Machine-learning estimates, not calculations

Crystal  Space group  System  Method  Remark  Result
magnesia  -  B_Mg–Ca_Mg complex  surrogate HSE06  shallow levels aren't counted  transition level above valence band (+1/0) 5.78 eV
theta-aluminium oxide  -  Ni_Al–Se_O complex  ML-estimated HSE06  shallow levels aren't counted  transition level above valence band (+2/+1) 0.9 eV
monoclinic gallia  -  Li_Ga–F_i complex  ML-HSE06  -  binding energy (positive if they attract) (Li_Ga(-1) + F_i(0) → Li_Ga–F_i(-1)) 1.43 eV
wurtzite ZnO  P63mc  Cu on Zn's site next to interstitial Be  ML-predicted HSE06  shallow levels aren't counted  transition level below conduction band (+2/+1) 1.22 eV
monoclinic HfO2  P21/c  Li on Hf's site next to interstitial H  ML-estimated HSE06  shallow levels aren't counted  transition level below conduction band (0/-2) 4.21 eV
monoclinic zirconium oxide  P21/c  Ca_Zr–O_Zr complex  ML-predicted HSE06  shallow levels aren't counted  transition level above valence band (-3/-4) 3.72 eV
hexagonal boron nitride  -  diffusion of interstitial Al, q=-1  ML-r2SCAN  -  migration barrier 0.32 eV
zircon-type hafnium orthosilicate  -  Nb_Si–V_Hf complex  ML-estimated HSE06  -  binding energy (positive if they attract) (between neutral defects) 4.23 eV
aluminum  -  vacancy-mediated P diffusion on the Al sublattice  estimated r2SCAN  -  migration barrier 0.99 eV
4H-silicon carbide  -  C_Si–Zn_Si complex  surrogate HSE06  -  binding energy (positive if they attract) (C_Si(0) + Zn_Si(-2) → C_Si–Zn_Si(-2)) 0.08 eV
wurtzite GaN  P63mc  Mn on Ga's site next to Zn on Ga's site  ML-predicted HSE06  shallow levels aren't counted  transition level above valence band (-1/-2) 2.28 eV
cubic yttrium(III) oxide  Ia-3  B_Y–Mo_Y complex  estimated HSE06  shallow levels aren't counted  transition level above valence band (+1/0) 4.07 eV